Estimates, from a fitted model

Columns: ML-estimated thermionic work function [eV]; ML-estimated formation enthalpy [eV per atom]; ML-estimated θ_D [K]; ML-estimated mean atomic volume [Å³]
EuGa4Fe7Ir is 4.07 -0.27 340 14.4
GeNb2Te4 is 4.48 -0.55 210 26
Cd0.29Mg0.71O is 4.47 -2.6 606 10.5
CaGa6 [Pm-3m] is 3.96 -0.27 275 20
CeSi6 is 4.22 -0.26 448 18.8
Ca3SrO is 2.88 -1.3 268 32
HfLi2Te3 is 4.36 -1.1 191 25
La0.7Ca0.3B6 is 2.63 -0.48 809 10.1